| formula | space group | method | remark | predicted band gap [eV] |
|---|---|---|---|---|
| YMnO4 | I41/amd, no. 141 | ML-HSE06 hybrid DFT | - | 3.09 |
| NaLu2TlCu4Te8 | P21/m, no. 11 | ML-HSE06 hybrid DFT | - | 0.00 |
| Ba2PO3N | Pnma, no. 62 | an ML model of an optimally tuned hybrid with spin-orbit coupling | - | 5.98 |
| Y3PtSb2 | Pnma, no. 62 | ML-HSE06 hybrid DFT | - | 0.00 |
| SrAm2Ag3Se6O6 | P1 | ML-HSE06 hybrid DFT | - | 0.00 |
| Mn2HfS6 | P-3m1, no. 164 | ML-HSE06 hybrid DFT | - | 0.72 |
| AuMgInTe3 | C2, no. 5 | ML-HSE06 hybrid DFT | - | 1.21 |
| NaScSn2Cl8 | R-3m | ML-DD-r²SCANH with spin-orbit coupling | - | 4.85 |
| Mg3BeS4 | Pmn21, no. 31 | ML-DD-r²SCANH with spin-orbit coupling | - | 5.90 |
| Ca2Rh2Al | C2/c, no. 15 | ML-HSE06 hybrid DFT | - | 0.00 |
| ordered Cs1.5Na0.5VO4 | C2/m, no. 12 | ML-HSE06 hybrid DFT | - | 4.07 |
| ordered Rb0.5Na1.5TeO3 | P321, no. 150 | ML-HSE06 hybrid DFT | - | 4.57 |
| GaRh2O6 | P42/mnm, no. 136 | ML-HSE06 hybrid DFT | - | 0.04 |
| Cs2Sc3AgSe6 | Amm2 | ML-HSE06 hybrid DFT | - | 1.87 |
| Mg3Zn6Cu3Se8S4 | I-42m, no. 121 | ML-HSE06 hybrid DFT | - | 0.00 |
| BaLaNbO5 | P4/nmm, no. 129 | ML-HSE06 hybrid DFT | - | 4.33 |
| La7V3Cr3Te8O12 | C2/m, no. 12 | ML-HSE06 hybrid DFT | - | 0.05 |
| RbCrGeSeS3 | P21/m, no. 11 | ML-HSE06 hybrid DFT | - | 2.25 |
| Ba3Li6Ca2As2P4 | P-1, no. 2 | ML-HSE06 hybrid DFT | - | 0.92 |
| Al31SbN32 | P-1, no. 2 | ML-GW (G0W0@r²SCAN) | - | 2.50 |
| Sr2MoO4 | I213 | ML-HSE06 hybrid DFT | - | 1.52 |
| MgSiO3 | Pmma | ML-HSE06 hybrid DFT | - | 5.70 |
| LaY3Mo4S12 | P-1, no. 2 | ML-HSE06 hybrid DFT | - | 1.57 |
| RuTiF6 | C2 | ML-HSE06 hybrid DFT | - | 2.14 |
| C6H12PN3S | R3m, no. 160 | ML-DD-RSH-CAM with spin-orbit coupling | - | 6.63 |
| Li2PbTa2O7 | I4/mmm, no. 139 | ML-HSE06 hybrid DFT | - | 3.45 |
| ZnBe3Te4 | I-42m, no. 121 | ML-DD-RSH-CAM | - | 2.82 |
| ordered Ba0.5Ca0.5SnTeO6 | P21, no. 4 | ML-HSE06 hybrid DFT | - | 3.69 |
| Al2Cr6Sn3Ge3P8 | Pmc21 | ML-HSE06 hybrid DFT | - | 0.00 |
| AgTbS2 | I-42d, no. 122 | ML-HSE06 hybrid DFT | 4f levels left out | 2.69 |
| BaSrNiWO6 | F-43m, no. 216 | ML-HSE06 hybrid DFT | - | 4.46 |
| ordered Cs0.6K0.4ScP2Se7 | P21, no. 4 | ML-HSE06 hybrid DFT | - | 2.34 |